Estimated by a model fitted to DFT

We ran ML-r²SCAN+rVV10 on TiO2(100) (P4_2/mnm) covered by rhombohedral LiTaO3(11-20) and found that its work of separation is 2.66 J/m².
We ran ML-r²SCAN+rVV10 on Cmcm NaAlF4(010) on Pna21 CdP2(110) and found that its work of separation is 0.3 J/m².
When scheelite-type CaZnF4(001) covered by orthorhombic MgGeN2(010) is calculated with ML-r²SCAN+rVV10, the work of separation is 2.11 J/m².
When trigonal TiS2(0001) covered by tetragonal CoGa3(111) is calculated with ML-r²SCAN+rVV10 (remark: this method failed a lab check: work of separation), the work of separation is 1.03 J/m².
We ran ML-r²SCAN+rVV10 on rhombohedral NaYS2(0001) covered by 4H-CdBr2(0001) and found that its work of separation is 0.31 J/m².
When hexagonal Pm(0001) covered by orthorhombic ZrPtGe(001) is calculated with ML-r²SCAN+rVV10, the work of separation is 3.25 J/m².
When Ce(111)/MoN(10−11) is calculated with ML-r²SCAN+rVV10 (remark: this method has passed no lab check, and failed one on pairs that react), the work of separation is 3.45 J/m².
When tetragonal Ba2CaWO6(101) covered by orthorhombic CaCl2(010) is calculated with ML-r²SCAN+rVV10, the work of separation is 0.68 J/m².
When cubic TmAu(111) covered by body-centered cubic Li(100) is calculated with ML-r²SCAN+rVV10, the work of separation is 1.72 J/m².
We ran ML-r²SCAN+rVV10 on grossite CaAl4O7(110) covered by fcc Cu(100) (remark: this method failed a lab check: work of separation) and found that its work of separation is 1.43 J/m².
When tetragonal WB(001) covered by tetragonal CoPt(101) is calculated with ML-r²SCAN+rVV10, the work of separation is 4.45 J/m².
We ran ML-r²SCAN+rVV10 on P63/mmc Ti2InN(0001) on Cmcm FeAl6(001) and found that its work of separation is 3.75 J/m².
When Co2Si-type Ni2Ge(101) covered by NaCl-type InTe(111) is calculated with ML-r²SCAN+rVV10, the work of separation is 1.72 J/m².
When Fm-3m Pt(111) on I4/mmm Sr4As2O(101) is calculated with ML-r²SCAN+rVV10 (remark: this method failed a lab check: work of separation), the work of separation is 2.2 J/m².
When hexagonal CdS(11-20) covered by orthorhombic CuTe(001) is calculated with ML-r²SCAN+rVV10 (remark: this method failed a lab check: work of separation), the work of separation is 0.24 J/m².
We ran ML-r²SCAN+rVV10 on K(110)/Ti-terminated Ti2SnC(0001) (remark: this method has passed no lab check, and failed one on pairs that react) and found that its work of separation is 0.92 J/m².